Predictions of a model fitted to DFT for known or invented materials:

Crystal & Symmetry & Method & Result \\
\hline
Cs4Li2Mn9Te12 & P4/m, tetragonal & ML-r2SCAN+rVV10 & formation energy from the elements -0.89 eV/atom \\
Fm-3m BaS(100) on R3m BaTiO3(11-20) & - & ML-r2SCAN+rVV10 with HSE06 band edges & ΔE_v (BaS relative to BaTiO3) 1.70 eV \\